At the ML-r2SCAN with HSE06 band edges level, antisite Bi on the Sr sublattice (BiSr) in orthorhombic Sr2BiO2(AsO4) (space group Cmc2_1, No. 36) (Δμ at the growth limit of lowest defect ΔH_f) (remark: further charges may be stable) shows a formation energy with Fermi level in mid gap of 0.2 eV.

At the ML-r2SCAN with HSE06 band edges level, N replacing O (NO) in pyrochlore Nd2Hf2O7 (remark: further charges may be stable; 4f levels left out) shows a transition level above valence band (0/-1) of 1.8 eV.

According to ML-r2SCAN+U, FePt2TaO8 (space group Immm) has a bulk modulus of 243 GPa.

At the ML-DFT (r2SCAN) level, melt-quenched amorphous Mo–W–B (38 at.% Mo, 8 at.% W and 54 at.% B) (remark: a learned potential made the glass) shows a density of 8.9 g/cm³.

According to ML-DFT (r2SCAN), the (100) surface plane of tetragonal samarium iridium germanide (SmIrGe3) (space group I4mm, No. 107) has a surface energy of 1.0 J/m².

At the ML-r2SCAN+rVV10 level, the (010) surface of Au2Ta4O11 (space group Cc) shows an ionization energy of 6.5 eV.

According to ML-r2SCAN with hybrid band edges, an a-Lu0.9Be0.1O1.45 gate dielectric on 4H-SiC (remark: a learned potential made the glass; this method failed a lab check) has an electron barrier of 0.1 eV.

At the ML-DFT (r2SCAN) level, amorphous B48Zr26W26 oxide (remark: a learned potential made the glass) shows a static dielectric constant of 9.

At the ML-HSE06+SOC level, Sn0.09375Ge0.90625/In0.5Al0.1875Ga0.3125P, pseudomorphic on Si(001) (remark: this method failed a lab check) shows a hole barrier from the first layer into the second of 1.3 eV.

At the ML-DFT (r2SCAN) level, a neutral In vacancy (VIn) in shandite-type Rh3In2S2 (In-rich) shows a formation energy of 2.7 eV.

According to ML-DFT (r2SCAN), the In2AsP (001)/NiAl interface has an interface energy of 1.2 J/m².

At the ML-r2SCAN with HSE06 band edges level, the H interstitial (H_i) in rhombohedral calcium cobalt titanium oxide (CaCo2TiO6) (space group R3, No. 146) (remark: further charges may be stable) shows a transition level above valence band (+1/0) of 2.5 eV.

According to an ML model of a calculation of effective masses (r2SCAN on HSE06's structure, without spin-orbit coupling), triclinic Sr18Hf5Mg6WO36 (space group P-1, No. 2) has a mean hole mass of 20 mₑ.

At the ML-DFT (r2SCAN) level, Hf3V8W (space group P3m1) shows a formation energy of 0.0 eV per atom.

According to ML-DFT (r2SCAN), a neutral Sc vacancy (VSc) in trigonal Ba3In(ScO3)3 (space group P3m1, No. 156) (Sc-rich) has a formation energy of 12.7 eV.

At the ML-r2SCAN+rVV10 with HSE06 band edges level, the P6_3/mcm Y5Ge3 (10-10)/Fm-3m LaN (100) interface (remark: this method failed a lab check) shows an electron barrier of -0.5 eV.

At the ML-r2SCAN+rVV10 with HSE06 band edges level, P6_3/mmc MgMoN2 (0001)/F-43m ErAuSn (110) (remark: 4f levels left out) shows a valence offset (film less substrate) of -0.1 eV.

At the ML-DFT (r2SCAN) level, hexagonal Hf-Cu-In compound Hf3Cu4In2 (space group P-62m, No. 189) shows a phonon-limited resistivity at 300 K of 54 μΩ cm.

At the ML-DFT (r2SCAN) level, monoclinic CdHAsTeO6 (space group P2_1, No. 4) shows a predicted band gap of 3.4 eV.

At the ML-r2SCAN+rVV10 level, the (10-13) surface of K3Ir9In3Sn8 (space group P3m1) shows a work function of 3.7 eV.

According to ML-DFT (r2SCAN), a-SiO2/a-HfO2 (oxide layer: 50% Lu + 50% Pm) (remark: a learned potential made the glass; this method failed a lab check; the HfO2 is largely crystalline) has a threshold shift of -0.40 V.

At the ML-DFT (r2SCAN) level, the (010) surface plane of orthorhombic cesium barium cadmium antimonide (Cs2BaCdSb2) (space group Pmc2_1, No. 26) shows a surface energy of 0.2 J/m².

According to ML-r2SCAN+rVV10, the (22-1) surface plane of monoclinic bismuth sulfide (Bi2S3) (space group C2, No. 5) has a surface energy of 0.4 J/m².

According to ML-DFT (r2SCAN), tetragonal Ba-Au-In-Al compound Ba2Au3InAl4 (space group P-4m2, No. 115) has a bulk modulus of 66 GPa.